{"formula": "monoclinic C10H18F6N4Si", "sg": "P21/c", "xc": "ML-r2SCAN+rVV10", "electron effective mass along c [mₑ]": 5.5}
{"formula": "NaLu(CO3)2", "sg": "Pmc21", "xc": "ML-r2SCAN", "electron effective mass along c [mₑ]": 2.02}
{"formula": "triclinic Ba3Na2LaGdO8", "sg": "P1", "xc": "ML-r2SCAN", "electron effective mass along c [mₑ]": 2.30}
{"formula": "orthorhombic Li2USe3", "sg": "Immm", "xc": "ML-r2SCAN+rVV10", "electron effective mass along c [mₑ]": 5.4}
{"formula": "Bi3SbO7", "sg": "C2221", "xc": "ML-r2SCAN", "electron effective mass along c [mₑ]": 0.53}
{"formula": "monoclinic Rb2RhO4", "sg": "C2/m", "xc": "ML-r2SCAN", "electron effective mass along c [mₑ]": 17.5}
{"formula": "orthorhombic Cs2RbYAs2", "sg": "Ibam", "xc": "ML-r2SCAN+rVV10", "electron effective mass along c [mₑ]": 0.30}
{"formula": "RbLa2CuS4", "sg": "Cmcm", "xc": "ML-r2SCAN+rVV10", "electron effective mass along c [mₑ]": 2.9}
{"formula": "monoclinic Ca2Si3N6O25", "sg": "P21/c", "xc": "ML-r2SCAN", "electron effective mass along c [mₑ]": 15.6}
{"formula": "orthorhombic BaYCoO4", "sg": "P212121", "xc": "ML-r2SCAN+U", "electron effective mass along c [mₑ]": 26.3}
{"formula": "tetragonal Tl6SCl4", "sg": "P4/mnc", "xc": "ML-r2SCAN+rVV10", "electron effective mass along c [mₑ]": 0.253}
{"formula": "tetragonal Ra2MgO2F2", "sg": "I4/mmm", "xc": "ML-r2SCAN+rVV10", "electron effective mass along c [mₑ]": 0.48}
{"formula": "tetragonal CaCsPoF", "sg": "P4/nmm", "xc": "ML-r2SCAN+rVV10", "electron effective mass along c [mₑ]": 0.48}
{"formula": "orthorhombic La2BiCuS5", "sg": "Pnma", "xc": "ML-r2SCAN+rVV10", "electron effective mass along c [mₑ]": 2.67}
{"formula": "monoclinic C8H16CaO9P2", "sg": "C2/c", "xc": "ML-r2SCAN+rVV10", "electron effective mass along c [mₑ]": 2.01}
{"formula": "tetragonal FrMnSb", "sg": "P4/nmm", "xc": "ML-r2SCAN+rVV10", "electron effective mass along c [mₑ]": 0.93}
{"formula": "orthorhombic GaVO4", "sg": "Cmcm", "xc": "ML-r2SCAN", "electron effective mass along c [mₑ]": 4.4}
{"formula": "tetragonal Cs3NiH5", "sg": "P4/mbm", "xc": "ML-r2SCAN", "electron effective mass along c [mₑ]": 0.88}
{"formula": "K8Ba6Na6Ge5Se18", "sg": "Fddd", "xc": "ML-r2SCAN+rVV10", "electron effective mass along c [mₑ]": 1.19}
{"formula": "SrB2Te6", "sg": "Cmce", "xc": "ML-r2SCAN+rVV10", "electron effective mass along c [mₑ]": 1.01}
{"formula": "triclinic NH4Tl3Ge4Cl12", "sg": "P1", "xc": "ML-r2SCAN+rVV10", "electron effective mass along c [mₑ]": 1.19}
{"formula": "rhombohedral SrPtF6", "sg": "R-3m", "xc": "ML-r2SCAN", "electron effective mass along c [mₑ]": 2.33}
{"formula": "orthorhombic KCuHfF7", "sg": "Cmcm", "xc": "ML-r2SCAN", "electron effective mass along c [mₑ]": 8.8}
{"formula": "tetragonal MgCdTe2", "sg": "P-421m", "xc": "ML-r2SCAN+rVV10", "electron effective mass along c [mₑ]": 0.186}
{"formula": "orthorhombic Zn2PaN3", "sg": "Immm", "xc": "ML-r2SCAN", "electron effective mass along c [mₑ]": 1.33}
{"formula": "Ag2SeO4", "sg": "Fddd", "xc": "ML-r2SCAN", "electron effective mass along c [mₑ]": 0.41}
{"formula": "orthorhombic KLa(CO3)2", "sg": "Pmc21", "xc": "ML-r2SCAN", "electron effective mass along c [mₑ]": 15.2}
{"formula": "rhombohedral LiBiTeS", "sg": "R3m", "xc": "ML-r2SCAN", "electron effective mass along c [mₑ]": 1.22}
{"formula": "hexagonal Ca4Cd3H14", "sg": "P-62m", "xc": "ML-r2SCAN", "electron effective mass along c [mₑ]": 0.59}
{"formula": "orthorhombic Ti2SiSe10", "sg": "P21212", "xc": "ML-r2SCAN+rVV10", "electron effective mass along c [mₑ]": 3.6}
{"formula": "orthorhombic GeTcO3", "sg": "Pnma", "xc": "ML-r2SCAN", "electron effective mass along c [mₑ]": 2.9}
{"formula": "orthorhombic AlGe2N3", "sg": "Pnma", "xc": "ML-r2SCAN", "electron effective mass along c [mₑ]": 0.59}